AlPd2Sn2 (001) surface [Pnma] / ML-RPBE / RPBE adsorption energy of N: 1.2 eV
ZrAu2 [I4/mmm], neutral Au vacancy, Au-rich / ML-r2SCAN / ΔEf: 1.5 eV
Rh(111) on top of β-NaFeO2-structured LiGaO2(010) / ML-r²SCAN+rVV10 (remark: this method failed a lab check) / work of separation W_sep: 1.6 J/m2
InGa2Sn4 (010) surface [Cmmm] / ML-r2SCAN / E_vac − EF: 4.2 eV
Si0.8La0.2O1.9/GaN gate stack / ML-r²SCAN with hybrid band edges (remark: a learned potential made the glass; this method failed a lab check) / band offset CBM(Si0.8La0.2O1.9) − CBM(GaN): 3.6 eV
silicon boron aluminum titanium oxide glass (Si0.5B0.22Al0.19Ti0.09O1.795) / ML-r²SCAN+rVV10 (remark: a learned potential made the glass) / Young's modulus: 61 GPa
cubic RhSi(100) deposited on monoclinic Ta2O5(110) / ML-r²SCAN+rVV10 with HSE06 band edges (remark: this method failed a lab check) / barrier height ΦBn: 1.4 eV
C10H18Br3EuN2O5 [P-1] / ML-r²SCAN+rVV10 / effective mass of holes: 7 m_e